Estimates from a network trained on simulations for materials that may not exist.

We ran ML-r2SCAN on amorphous Ga35Ge52Te13 (at.%) (remark: a learned potential made the glass) and found that its static dielectric constant is 20.2.
When SmSc3P4O16 (Cm) is calculated with ML-r2SCAN (remark: without LO-TO splitting), the highest phonon wavenumber at q = 0 (without LO–TO splitting) is 1168 cm^-1.
We ran ML-r2SCAN on amorphous (SiO2)0.876(Ta2O5)0.079(La2O3)0.045 (remark: a learned potential made the glass) and found that its formation energy E_f is -2.99 eV per atom.
When a-La0.5Sc0.5O0.91N0.39 in contact with GaN is calculated with ML-r²SCAN with hybrid band edges (remark: a learned potential made the glass; this method failed a lab check), the ΔEc (La0.5Sc0.5O0.91N0.39 relative to GaN) is 0.99 eV.
We ran ML-r²SCAN with HSE06's shift on amorphous Lu34Te48S18 (at.%) (remark: a learned potential made the glass; this method failed a lab check) and found that its predicted Tauc bandgap Eg is 1.65 eV.
When an orthorhombic LaScO3(100)/monoclinic TiS3(001) junction, lattice match 2 is calculated with ML-r²SCAN+rVV10 with HSE06 band edges, the ΔEv (LaScO3 relative to TiS3) is -0.93 eV.
We ran ML-r2SCAN on amorphous Si0.42Mg0.31Ta0.27O1.26N0.38 (remark: a learned potential made the glass) and found that its formation energy E_f is -2.46 eV per atom.
When MgZnTeSe (P3m1) is calculated with ML-r²SCAN and r²SCAN+rVV10, the ε(0) is 8.5.
We ran ML-r2SCAN on Sr2GaAlS5 (Cmc21) and found that its effective mass of electrons is 0.47 mₑ.
When LiPdSn2 (R3m) is calculated with ML-HSE06, the predicted Eg is 0.00 eV.
When the interface of Ge with GaAsP (P content 18.75%), (001) orientation, at the in-plane lattice constant of In0.3125Al0.6875P is calculated with ML-HSE06 with spin–orbit coupling (remark: this method failed a lab check), the ΔEc (GaAs0.8125P0.1875 relative to Ge) is 0.09 eV.
We ran ML-r²SCAN+rVV10 on an In(001) contact to 1L-h-BN and found that its work per unit area to rigidly separate the interface is 0.28 J/m2.
When In0.1875Al0.625Ga0.1875P/AlAs0.5P0.5 on GaP(001) is calculated with ML-HSE06 with spin–orbit coupling (remark: this method failed a lab check), the ΔEc (AlAs0.5P0.5 relative to In0.1875Al0.625Ga0.1875P) is -0.13 eV.
When AlAg on a-Al2O3 is calculated with ML-r2SCAN (remark: a learned potential made the glass; this method failed a lab check), the EWF is 3.77 eV.
We ran ML-r²SCAN+rVV10 on amorphous W75In21Zn4 oxide (remark: a learned potential made the glass) and found that its ΔEf is -2.18 eV per atom.
We ran ML-r²SCAN+rVV10 on Fr2IF (P4/nmm) and found that its predicted Eg is 3.99 eV.
When the Cl–C antisite pair in C13H18ClNO (P-1) (charge: 0) is calculated with ML-r2SCAN, the energy required to interchange two atoms on nearby lattice sites is 2.72 eV.
When Cmmm Nb5B6(010) on P42/mnm SnO2(100), fit 2 is calculated with ML-r²SCAN+rVV10 with HSE06 band edges (remark: this method failed a lab check), the electron barrier height is -0.46 eV.
When amorphous Ta61Pb39 oxide is calculated with ML-r2SCAN (remark: a learned potential made the glass), the static dielectric constant is 21.1.
When YZr (Cmcm) is calculated with ML-r2SCAN, the bulk elastic modulus is 58 GPa.
We ran ML-r2SCAN on a (001)-oriented SrTb2Te4 surface (Pnma) and found that its E_surf is 0.47 J/m2.
We ran ML-r²SCAN+rVV10 on Rb2Cr2SnSe6 (C2/m) and found that its formation energy per atom is -0.98 eV per atom.
We ran ML-r2SCAN on Y5ZrAlCo2 (P-6) and found that its bulk elastic modulus is 61 GPa.
We ran an ML model of the study of adsorption in HSE06+D4 (starting from r²SCAN's structures) on a (011)-oriented RbLa6Ag3Pb2F32 surface (P-1) and found that its ΔE_ads(CO) at the HSE06-D4 level is -0.63 eV.